Rough figures, taken from calculations and perturbed at random

crystal & space group & system & method & remark & result \\
\hline
3C-SiC & F-43m, No. 216 & P_Si-P_Si associate & approximate HSE06 & - & binding energy for Fermi level at the conduction band minimum (isolated defects minus complex) -0.69 eV \\
baddeleyite-type HfO2 & - & C_O-V_O associate & approximate HSE06 & C_O–v_O(+6) may not be converged & binding energy for (C_O-V_O)^•••••• formed from C_O^•••• + V_O^•• (isolated defects minus complex) -0.3 eV \\
tetragonal HfSiO4 & I4_1/amd, No. 141 & Si_Hf-V_Hf associate & approximate HSE06 & - & (-/2-) charge transition level above the VBM 1.47 eV \\
monoclinic ZrO2 & P21/c & Ge on Zr's site next to Nb on Zr's site & approximate HSE06 & - & binding energy for (Ge_Zr-Nb_Zr)′′ formed from Ge_Zr′′ + Nb_Zr^× (isolated defects minus complex) 0.06 eV \\
α-quartz SiO2 & P3221 & Al on Si's site next to Mg on Si's site & approximate HSE06 & Al_Si–Mg_Si(-3) may not be converged & binding energy for (Al_Si-Mg_Si)′′′ formed from Al_Si′ + Mg_Si′′ (isolated defects minus complex) -2.39 eV \\
cubic Al5Y3O12 & Ia-3d, No. 230 & Sn_i diffusion, garnet, charge state +4 & approximate HSE06 & r2SCAN's barrier changed by -0.30 eV from the smaller supercell to the larger, so it may not be converged in the cell's size; In r2SCAN a form with the displaced host atom further from the guest, or the host further rearranged, lies up to 0.2 eV below the lowest compact form & E_mig for 3D diffusion 1.68 eV \\
Si & - & As_Si-V_Si associate & approximate HSE06 & - & (+/0) charge transition level above the VBM 0.03 eV \\
theta-Al2O3 & C2/m, No. 12 & N_O-V_Al associate & approximate HSE06 & N_O–v_Al(+2) can rearrange into a lower defect; N_O–v_Al can rearrange into a lower defect; the host may rearrange around v_Al(+1) & binding energy for (N_O-V_Al)^•• formed from N_O^• + V_Al^• (isolated defects minus complex) 5.33 eV \\
monoclinic Ga2O3 & - & Li_Ga-Sn_Ga associate & approximate HSE06 & - & (+/0) charge transition level above the VBM 0.88 eV \\
GaAs & - & Be_Ga-Sn_Ga associate & approximate HSE06 & - & binding energy for (Be_Ga-Sn_Ga)^× formed from Be_Ga′ + Sn_Ga^• (isolated defects minus complex) -0.01 eV \\
cassiterite (SnO2) & - & F_O-H_i associate & approximate HSE06 & - & binding energy for neutral defects (isolated defects minus complex) -0.07 eV \\
wurtzite AlN & P63mc & C on N's site next to Li on Al's site & approximate HSE06 & C_N–Li_Al(+5) can rearrange into a lower defect; C_N–Li_Al(+5) may not be converged; C_N–Li_Al can rearrange into a lower defect; C_N(+4) may not be converged & binding energy for (C_N-Li_Al)^••••• formed from C_N^•••• + Li_Al^• (isolated defects minus complex) 6.01 eV \\
SiGe & F-43m & vanadium migration by the interstitial mechanism, ordered zinc-blende, charge +2, unpaired electrons: 3 & approximate HSE06 & - & E_mig for 3D diffusion 1.37 eV \\
zinc-blende AlAs & F-43m & O on As's site next to O on As's site & approximate HSE06 & the host may rearrange around O_As–O_As(0) & binding energy for neutral defects (isolated defects minus complex) 1.07 eV \\
wurtzite BeO & P63mc & Li on Be's site next to a vacancy of Be & approximate HSE06 & Li_Be–v_Be can rearrange into a lower defect & binding energy for (Li_Be-V_Be)′′ formed from Li_Be′ + V_Be′ (isolated defects minus complex) -0.26 eV \\
cubic Sc2O3 & - & Si_Sc-Si_Sc associate & approximate HSE06 & - & (2+/0) charge transition level below the CBM 0.71 eV \\
cubic C & Fd-3m, No. 227 & Al_C-As_C associate & approximate HSE06 & - & binding energy for Fermi level in the middle of the gap (isolated defects minus complex) -0.46 eV \\
GaN & - & C_N-Ca_Ga associate & approximate HSE06 & C_N–Ca_Ga(+4) may not be converged & (4+/2+) charge transition level above the VBM 0.39 eV \\
beta-Si3N4 & P63/m & Si on N's site next to Ti on Si's site & approximate HSE06 & some electrons of Si_N–Ti_Si(-3) may be the host's own & (2-/3-) charge transition level above the VBM 5.28 eV \\
trigonal GeO2 & P3_121, No. 152 & Au_i diffusion, α-quartz, charge state +1 & approximate r2SCAN & - & E_m along [0 0 1] 0.81 eV \\
diamond-cubic Ge & Fd-3m & In on Ge's site next to S on Ge's site & approximate HSE06 & - & (+/0) charge transition level above the VBM 0.4 eV \\
tetragonal ZrSiO4 & I4_1/amd, No. 141 & S–vacancy pair moving on the O sublattice, zircon-type, charge state +2 & approximate r2SCAN & - & E_mig for 3D diffusion 2.24 eV \\
ZnO & - & N_O-V_O associate & approximate HSE06 & - & binding energy for (N_O-V_O)^•• formed from N_O^× + V_O^•• (isolated defects minus complex) 0.5 eV \\
InP & - & Mg_i diffusion, charge state +2 & approximate r2SCAN & - & E_mig for 3D diffusion 0.66 eV \\
ZnSe & - & N_i diffusion, charge state +1, unpaired electrons: 2 & approximate HSE06 & If the spin changes on the way, to 0 unpaired electrons, the barrier in r2SCAN could be as low as 0.99 eV; If the spin changes on the way, to 0 unpaired electrons, the barrier in HSE06 could be as low as 1.06 eV; In r2SCAN, in the smaller cell, this record's own spin lies at only 0.99 eV at the highest saddle of the path with 0 unpaired electrons & E_mig for 3D diffusion 1.22 eV \\
C-type Y2O3 & - & Ca_Y-N_O associate & approximate HSE06 & the host may rearrange around Ca_Y–N_O(+5); Ca_Y–N_O(+5) may not be converged & (5+/3+) charge transition level above the VBM 0.28 eV \\
c-In2O3 & - & Si_In-V_In associate & approximate HSE06 & the host may rearrange around Si_In–v_In(+3); the host may rearrange around Si_In–v_In(+2) & (3+/2+) charge transition level above the VBM -0.18 eV \\
sinoite (Si2N2O) & - & Al_Si-H_i associate & approximate HSE06 & - & (+/0) charge transition level above the VBM 0.08 eV \\
A-La2O3 & - & F_O-V_La associate & approximate HSE06 & F_O–v_La can rearrange into a lower defect & (3-/4-) charge transition level above the VBM 5.54 eV \\
α-SnO & P4/nmm, No. 129 & In_Sn-V_O associate & approximate HSE06 & - & binding energy for (In_Sn-V_O)^• formed from In_Sn′ + V_O^•• (isolated defects minus complex) 0.27 eV \\
zinc-blende ZnS & F-43m & Ag on Zn's site next to Al on Zn's site & approximate HSE06 & - & (+/0) charge transition level above the VBM -0.18 eV \\
monoclinic ZrHfO4 & Pc, No. 7 & W_Hf-Y_Zr associate, an ordered alloy & approximate HSE06 & - & (2-/3-) charge transition level above the VBM 4.84 eV \\